Predictions of a model fitted to DFT for possibly hypothetical materials (not calculations)

[ML-DFT-HSE06] K3Zr4Bi3C2O18 (P-6c2): estimated band gap = 4.00 eV
[ML-DFT-HSE06] K₃InSe₃ (P2₁/c): estimated band gap = 2.90 eV
[ML-DFT-HSE06] Pb₃₁BaS₃₂ (Pm3̄m): estimated band gap = 0.80 eV
[ML-DFT-HSE06] K2SbSF5 (I4mm): estimated band gap = 4.28 eV
[ML-DFT-HSE06] NaAl₂CdGa₅Te₁₂ (P1̄): estimated band gap = 1.70 eV
[ML-DFT-HSE06] RbMgVFeH₆Cl₃ (P2/c): estimated band gap = 2.60 eV
[ML-DFT-HSE06] CsKAlBH₈ (P1̄): estimated band gap = 6.10 eV
[ML-DFT-HSE06] SnTeS (P3m1): estimated band gap = 0.47 eV
[ML-DFT-HSE06] Mg₃SnBr₈ (R3̄m): estimated band gap = 3.39 eV
[ML-DFT-HSE06] Ac4Ir2I (I4/m): estimated band gap = 0.00 eV
[ML-DFT-HSE06] InSn₂Br₅ (I4/mcm): estimated band gap = 2.76 eV
[ML-DFT-HSE06] CaKSeI (P-1): estimated band gap = 3.88 eV
[ML-DFT-HSE06] La2Mg3N4 (C2/m): estimated band gap = 1.64 eV
[ML-DFT-HSE06] Sr₂NpYN₄ (P2/m): estimated band gap = 1.44 eV
[ML-DFT-HSE06] Cs4RbNaBi2 (P-6m2): estimated band gap = 0.34 eV
[ML-DFT-HSE06] Y(H₂PO₂)₃·H₂O (P1̄): estimated band gap = 7.38 eV
[ML-GW (G0W0 from HSE06)] Li₂BaGeSe₂S₂ (C2): estimated band gap = 3.80 eV
[ML-DFT-HSE06] Cs₅HBr₄ (I4/mmm): estimated band gap = 3.78 eV
[ML-DFT-HSE06] BaAl₂Cu₃AuO₆ (C2/m): estimated band gap = 2.27 eV
[ML-DFT-HSE06] La₃YSb₃P (P2₁/c): estimated band gap = 0.00 eV
[ML-DFT-HSE06] LaTaZn₆N₆ (C2/m): estimated band gap = 0.27 eV
[ML-GW (G0W0 from r2SCAN)] BaSiSe₃ (C2/m): estimated band gap = 3.61 eV
[ML-DFT-HSE06] K₂W₇O₂₂ (Pbam): estimated band gap = 2.94 eV
[ML-DFT-HSE06] RbBa₂Co₂F₉ (P3m1): estimated band gap = 5.10 eV
[ML-DFT-HSE06] C₈H₂₀Cl₂CrS₄O₄ (P1̄): estimated band gap = 3.24 eV
[ML-DFT-HSE06] Ta₃Zn₁₈As₈P₃ (P2₁/c): estimated band gap = 0.11 eV
[ML-DFT-HSE06] Ac₄Lu₈Si₃SnN₂₀ (P3̄m1): estimated band gap = 1.45 eV
[ML-DFT-HSE06] H15MgAl16O32 (R-3m): estimated band gap = 3.92 eV
[ML-G0W0 with spin-orbit coupling] Mg₂CdF₆ (P3̄1m): estimated band gap = 9.73 eV
[ML-DFT-HSE06] CuP2O6 (Cmmm): estimated band gap = 4.13 eV
[ML-DFT-HSE06] NaSrHgBi (P4/nmm): estimated band gap = 0.51 eV
[ML-GW (G0W0 from HSE06)] Y₃Al₃Tl₂O₁₂ (Ia3̄): estimated band gap = 4.26 eV